Estimates for ideal, clean interfaces

[ML-estimated r²SCAN+rVV10] Fm-3m TaC(100) on R-3m HgIn(11-20): work per unit area to separate the interface into two free surfaces = 1.16 J/m²